Machine-learned estimates follow: all values approximate what the named method would give, and none is a calculation or measurement. Some random noise has been added.

Modelling Ta(110) on spinel-type MgAl2O4(001) with 1.2e15 S atoms per square centimetre between them (remark: not checked against measurements) with estimated r2SCAN, one finds that the relaxed film-substrate work of separation is about 0.28 J/m2.
The estimated r2SCAN functional places the relaxed work of separation (impurity left on the energetically preferred surface) for W(110) bonded to C-ended ζ-Fe2N-type W2C(110) with a sheet density of 7.5e14 B atoms per cm² in between (remark: not checked against measurements) at 3.3 J/m2.
Turning to a film of In(101) on wurtzite-type ZnO(11-20) with an amount of Ti equivalent to 1.25 ML at the interface (remark: not checked against measurements), the estimated r2SCAN relaxed interfacial work of separation amounts to 0.81 J/m².
For a film of Cu(111) on LaGaO3(100) (orthorhombic perovskite structure) with B at 0.50 monolayer coverage at the interface (remark: this method failed a lab check: a work of adhesion's change between two substrates), estimated r2SCAN+rVV10 gives the work of separation (relaxed separated slabs minus the joined interface, per unit area, with the impurity on its preferred side) as 1.8 J/m².
According to estimated r2SCAN, the relaxed work of adhesion for the interface between Tl(0001) and Ti-ended 211 MAX-type Ti2AlN(0001) containing 6.0e14 N atoms per square centimetre (remark: not checked against measurements) equals 0.8 J/m².
The estimated r2SCAN work of separation after relaxation for the CoAl(110)-on-Al-ended AlB2(0001) (aluminium diboride structure) interface carrying 3.5e14 N atoms per square centimetre (remark: not checked against measurements) is about 2.4 J/m2.
Estimated r2SCAN | an overlayer of W(110) on MoSi2(101) (molybdenum disilicide structure) with a sheet density of 8.0e14 Al atoms per cm² at the buried interface (remark: not checked against measurements) | relaxed separation energy per unit area | about 2.9 J/m²
If estimated r2SCAN is used for the Cu(001)/rutile-type SnO2(110) interface after the addition of a sheet density of 1.4e15 S atoms per cm² (remark: not checked against measurements), the resulting relaxed film-substrate work of separation is 0.5 J/m².
If estimated r2SCAN is used for an overlayer of Ag(001) on C40-type TaSi2(0001) with Zr at 1.08 monolayer coverage at the buried interface (remark: not checked against measurements), the resulting relaxed adhesion energy (work per area to split the interface, minimized over which surface keeps the impurity) is 2.6 J/m².
With the estimated r2SCAN functional, the relaxed work of separation for the Al3Sc(111)/TiSi2(001) (C49 structure) interface after the addition of a sheet density of 1.3e15 S atoms per cm² (remark: not checked against measurements) works out to about 1.62 J/m2.
The entry for the Co(0001)/ScPO4(100) (zircon structure) boundary decorated with a sheet density of 3.9e14 F atoms per cm² (remark: this method failed a lab check: a work of adhesion's change between two substrates) records the estimated r2SCAN+rVV10 relaxed adhesion energy (work per area to split the interface, minimized over which surface keeps the impurity) as 0.45 J/m².
Estimated r2SCAN | Sc(0001) in contact with In2O3(110) (bixbyite structure) across an interface containing 2.8 atoms of O per square nanometre (remark: not checked against measurements) | relaxed work of separation | about 5.5 J/m²
Entry for the Cu(111)/B-ended aluminium diboride-type NbB2(0001) stack with Al at 0.54 monolayer coverage between the layers (remark: not checked against measurements): estimated r2SCAN relaxed separation work (lower of the values for leaving the impurity on the film or on the substrate) = 2.70 J/m².
In the case of FeSi-type CoSi(110) coated with Au(111), with 1/4 ML of Cl at the boundary (remark: this method has passed no lab check, and failed one on pairs that react), the work of separation after relaxation from estimated r2SCAN+rVV10 is 0.9 J/m².
Estimated relaxed work of separation (impurity left on the energetically preferred surface) for the Rh(001)-on-B-ended NbB2(0001) (aluminium diboride structure) interface carrying 1.0e15 Mg atoms per square centimetre (remark: not checked against measurements) (estimated r2SCAN): 2.81 J/m².
Our estimated r2SCAN estimate of the relaxed work of separation (impurity left on the energetically preferred surface) for a layer of Sn(100) on a substrate of wurtzite-type GaN(10-10) with F impurities at 1.2e15 cm⁻² sandwiched between them (remark: not checked against measurements) is 1.3 J/m2.
Within the estimated r2SCAN approximation, the relaxed work of separation (impurity left on the energetically preferred surface) for an overlayer of Al3Sc(111) on WSi2(001) (molybdenum disilicide structure) with a sheet density of 4.9e14 B atoms per cm² at the buried interface (remark: not checked against measurements) takes the value 2.07 J/m².
